Machine-learning estimates

VF5 (I4/m) by ML-r²SCAN+rVV10 shifted to the HSE06 gap => n(E ⊥ c) at 589 nm 1.79
YAlZn2Ni3Ir3 (Cmmm) by ML-r²SCAN => interband part of Im ε(ω) at a photon energy of 1.25 eV 34.6
K8OI3Cl3 (R-3m, rhombohedral) by ML-r²SCAN+SOC => linear-in-k valence-band spin-splitting parameter 0.0000 eV Å
rubidium bismuth oxide (Rb2Bi4O11) (C2/m, monoclinic) by ML-r²SCAN => predicted direct band gap with SOC 1.12 eV
RhCsSeS (I-43m, cubic) by ML-r²SCAN+SOC => magnitude of the conduction-band spin splitting 0.1 meV
barium gallium aluminum oxide (BaGa3Al9O19) (P6_3/mmc, hexagonal) by ML-r²SCAN+SOC => linear-in-k valence-band spin-splitting parameter 0.0000 eV Å
Al2(PO4)(OH) (Pnnm) by ML-r²SCAN+U shifted to the HSE06 gap => index of refraction for c-polarized light (589 nm) 1.62
NbCsBr3Cl3 (R3m, rhombohedral) by ML-r²SCAN+rVV10 shifted to the HSE06 gap => refractive-index anisotropy at 589 nm 0.044
ordered K0.25Na0.75LiTe (P4/nmm, tetragonal) by ML-r²SCAN+rVV10 and r²SCAN => h⁺ polaron eff. mass 1.89 mₑ
CsLa3Y2Si2SeS11 (P-1) by ML-r²SCAN+rVV10 => upper limit of the phonon spectrum 590 cm⁻¹
β-Ga2O3(100) covered by V3Sb by ML-r²SCAN with HSE06 band edges (remark: this method failed a lab check) => p-SBH 3.95 eV
NdMg2TlTeIr (P-1, triclinic) by ML-r²SCAN => ε2 at 633 nm 14.3